| Crystal | Symmetry | Theory | Remark | Highest phonon wavenumber at q = 0 (without LO–TO splitting) [1/cm] |
|---|---|---|---|---|
| Sr3Hf2O7 | Pbcn | ML-r²SCAN | without LO-TO splitting | 794 |
| PbTeO4 | C2 | ML-r²SCAN | without LO-TO splitting | 742 |
| AuTe2F12 | P-1 | ML-r2SCAN+rVV10 | without LO-TO splitting | 696 |
| Ca2Si7O16 | P-4b2 | ML-r2SCANh | without LO-TO splitting | 1200 |
| Sr3Sc4O9 | Cmm2 | ML-r2SCAN0 | without LO-TO splitting | 770 |
| YRuO4 | Pm-3m | ML-r²SCAN | without LO-TO splitting | 724 |
| NaCa3Gd(PSe4)3F | P-3 | ML-r²SCAN | without LO-TO splitting | 502 |
| TiNiAgF6 | P21/c | ML-r2SCAN+U | without LO-TO splitting | 570 |
| B2Ca3Se6 | R-3m | ML-r2SCAN+rVV10 | without LO-TO splitting | 794 |
| ScAl2CON | R3m | ML-r2SCAN+rVV10 | without LO-TO splitting | 804 |
| K2CaNiF6 | Fm-3m | ML-r2SCAN+U | without LO-TO splitting | 528 |
| RbNaAg2N4O12 | Cc | ML-r2SCANh | without LO-TO splitting | 1464 |
| BaP2W2N2O14 | P2 | ML-r2SCAN+U | without LO-TO splitting | 1442 |
| Gd3Nb8Cd2Ag4Mo | C2 | ML-r²SCAN | without LO-TO splitting | 249 |
| vanadium monoxide | P6_3/mmc | ML-r²SCAN | without LO-TO splitting | 518 |
| KPd2O3 | R-3m | ML-r²SCAN | without LO-TO splitting | 561 |